Estimates, from a fitted model

Columns: ML-estimated conduction-band effective mass [m₀]; ML-estimated formation enthalpy [eV/atom]
cubic Ti₀.₃₀₉Sn₀.₇₂₁Se [Fm-3m] is 0.41, -0.68
Nd2S2O [P21/c] is 1.6, -2.94